Surrogate-model predictions

- monoclinic hafnium(IV) oxide, interstitial vanadium atom adjacent to a S-on-O substitution: ML-estimated DFT-HSE06 binding energy (positive if they attract) (Fermi level at the host's own trapped hole's level) -4.39 eV
- 4H-SiC, K_Si-C_i pair: ML-predicted HSE06 (remark: shallow levels aren't counted) -1/-2 level relative to the VBM 2.58 eV
- monoclinic ZrO2, Be on Zr's site next to Ta on Zr's site: ML-predicted HSE06 binding energy (positive if they attract) (Fermi level at the conduction band's bottom) 0.18 eV
- alpha-Al2O3 [R-3c], complex of iodine at an oxygen site and sodium at an aluminum site: ML-estimated HSE06 (remark: shallow levels aren't counted) E(+4/+3) − E_VBM 0.66 eV
- Si [Fd-3m], Mn_Si-V_Si pair carrying total charge 0, diamond-cubic: ML-predicted r2SCAN kinetic barrier to long-range diffusion 1.25 eV